README: all listed values are machine-learned estimates of what the stated method would give and should not be cited as calculations or measurements. Some random noise has been added.

The ML-estimated r²SCAN value of the dopant segregation energy (positive if the dopant prefers the semiconductor interior to every interface site) for the Ta interstitial at the junction of ZrW2 (relaxed from COD 1540828) and Si(111) (remark: an idealized interface) is -2.88 eV.
According to ML-estimated r²SCAN+rVV10, the interfacial work of separation (both surfaces relaxed, impurity retained by the one that binds it more strongly) for the Cr(110)/VC(001) interface with 13.0 B atoms per square nanometre (remark: this method has passed no lab check, and failed one on pairs that react) equals 2.0 J m⁻².
Note that the ML-estimated HSE06 pairwise binding energy for the first-neighbour pair formed by the Ag_Mo substitutional defect and the V_Mo defect in 1L-MoS2 (remark: all defects neutral) is 1.1 eV.
In the case of the Ru(0001)/PdCoO2(01-12) interface after the addition of 10.2 N atoms per square nanometre (remark: this method has passed no lab check, and failed one on pairs that react), the work of adhesion (energy per area to part the interface into relaxed surfaces, leaving the impurity where the energy is lower) from ML-estimated r²SCAN+rVV10 is 1.8 J m⁻².
For a dopant-vacancy complex of composition As2V in diamond cubic Si (Fd-3m) after capturing an interstitial Nb atom, the interstitial detachment energy (cost of moving the added interstitial far from the cluster, all species neutral) at the ML-estimated HSE06 level of theory is about 2.56 eV.
The ML-estimated HSE06 functional places the Eb (positive means attraction) for neutral pair from neutral constituents for the cobalt–cobalt complex (Co_Zr–Co_i) in baddeleyite (zirconium(IV) oxide) at 5.2 eV.
Our ML-estimated HSE06 estimate of the pair dissociation energy (energy needed to split the neutral pair into isolated neutral defects) for an added Ru atom on top of the layer and one B atom in place of a host Te atom side by side in 1L-MoTe2 is 0.4 eV.
Entry for the ruthenium–yttrium complex (Ru_i–Y_Ti) in rutile (TiO2): ML-estimated HSE06 binding energy of the complex for neutral pair from neutral constituents (positive if bound) = 3.25 eV.
If you need the pairing energy (neutral defects, energy released on pairing) for the Br-vacancy pair (Br_O–Va_Sn) in cassiterite (tin dioxide), ML-estimated HSE06 gives 6.9 eV.
For an extra W atom between lattice sites at the SrGe/Si(110) interface (remark: an idealized interface), the interface segregation energy (lowest-energy interface site minus semiconductor bulk site) at the ML-estimated r²SCAN level of theory is -1.6 eV.
